Approximate values from a learned model for known or invented materials (not simulated directly).

[ML-r2SCAN meta-GGA] ZnIn2O4 (Fd-3m), (211)-oriented surface, from the bulk band edges: VBM depth below vacuum = 6.76 eV
[ML-r2SCAN+U] BiMnTaO5 (P-1): conduction-band effective mass = 1.45 mₑ
[ML-r2SCAN meta-GGA] a-SiO2/a-HfO2 (oxide layer: 50% Al + 50% Sc) (remark: a learned potential made the glass; this method failed a lab check; the HfO2 is largely crystalline): threshold voltage shift ΔVth = -0.018 V
[ML-r2SCAN+rVV10] RuAl(110)/B-type pentoxide-type Nb2O5(111) (remark: this method failed a lab check): interface separation energy = 1.38 J m-2
[ML-r2SCAN+rVV10 with HSE06 band edges] I4/mmm Sr4As2O(001) on I-42d AgAlTe2(110): barrier height for holes going from the film to the substrate = 0.24 eV
[ML-r2SCAN+rVV10 with HSE06 band edges] ZnF2(100) [P4_2/mnm] on top of Ba2ZnSb2(010) [Ibam]: barrier height for holes going from the film to the substrate = -5.14 eV
[ML-r2SCAN meta-GGA] BaBeH4 (Pnma), (101) surface: VBM depth below vacuum = 5.56 eV
[ML-r2SCAN+rVV10] Ag(110)/PtS2 monolayer: unrelaxed work of adhesion = 0.93 J m-2
[ML-r2SCAN+rVV10] Sc3Ti9Ga8Ru4 (R-3m), (0001)-oriented surface: γ_surf = 1.99 J m-2
[ML-r2SCAN meta-GGA] amorphous silicon aluminum oxynitride (Si0.97Al0.03O1.57N0.277) (remark: a learned potential made the glass): formation energy per atom (ΔEf) = -2.57 eV per atom
[ML-r2SCAN+rVV10] amorphous Ti64Cu36 oxide (remark: a learned potential made the glass): Young's modulus = 110 GPa
[ML-r2SCAN meta-GGA] Tl2MnAs2S5 (Cmce): enthalpy of formation = -0.48 eV per atom
[ML-r2SCAN, quasi-harmonic to first order] CdGa4As4S (C2): αV/3 at room temperature (r2SCAN) = 6.6 ppm/K
[ML-HSE06 hybrid DFT] amorphous silicon aluminum titanium oxynitride (Si0.72Al0.23Ti0.05O1.694N0.127) (remark: a learned potential made the glass): estimated Eg including tail states = 4.11 eV
[ML-r2SCAN meta-GGA] Sr3CaMn2Cr2N8 (P-1): modulus of rigidity = 50 GPa
[ML-r2SCAN+rVV10 with HSE06 band edges] SrTiO3(110) [Pm-3m] on top of BiI3(01-12) [R-3], lattice match 3: barrier height for holes going from the film to the substrate = -1.11 eV
[ML-r2SCAN meta-GGA] InGa2AlO6 (P21/m) (remark: without LO-TO splitting): top zone-centre optical mode = 801 cm-1
[ML-r2SCAN meta-GGA] VCr2FeN (I4mm): modulus of rigidity = 119 GPa
[ML-r2SCAN meta-GGA] V5Ge3C (P6_3/mcm), germanium–vanadium anti-site defect pair, charge: 0: close anti-site pair energy = 4.06 eV
[ML-r2SCAN+rVV10 with HSE06 band edges] V(110)/Bi2Te3 monolayer (remark: this method failed a lab check): n-type Schottky barrier = -0.60 eV
[ML-r2SCAN meta-GGA] CdNb2O6 (R3): effective mass of a hole (m*h) = 3.23 mₑ
[ML-HSE06 hybrid DFT] amorphous Si0.32Sr0.29Al0.22Ta0.17O1.69 (remark: a learned potential made the glass): estimated Eg including tail states = 5.32 eV
[ML-r2SCAN meta-GGA] Cu2GeSiTe2S2 (C2): conduction-band effective mass = 0.37 mₑ
[ML-HSE06 + spin-orbit coupling] Ga0.375Al0.625As/In0.0625Al0.9375As0.5P0.5 heterojunction grown on GaAs(110) (remark: this method failed a lab check): barrier height for electrons going from the first layer to the second layer = -0.30 eV
[ML-HSE06 hybrid DFT] CsSnSe3 (P-1), Sb on Se's site (remark: further charges may be stable): (+/0) level relative to the valence band maximum = 1.12 eV
[ML-r2SCAN meta-GGA] ScMgRhPd (F-43m): plasma energy ħω_p = 4.65 eV
[ML-r2SCAN meta-GGA] Cs2Ti4O9 (C2/m), (100) surface: VBM depth below vacuum = 3.90 eV
[ML-r2SCAN meta-GGA] W3Si on amorphous Al2O3 (remark: a learned potential made the glass; this method failed a lab check): EWF = 4.15 eV
[ML-r2SCAN+rVV10] Al13H15O3S (Cc): enthalpy of formation = -0.53 eV per atom
[ML-r2SCAN meta-GGA] Ba2CrTaS6 (C2/m) (remark: without LO-TO splitting): top zone-centre optical mode = 423 cm-1
[ML-r2SCAN+rVV10] amorphous C57H43 at 1.947 g/cm³ (remark: a learned potential made the glass): Young's modulus = 155 GPa
[ML-r2SCAN meta-GGA] Mn2ZnN (P6_3/mmc), V_N[0], in the nitrogen-rich limit: defect formation enthalpy ΔHf = 1.79 eV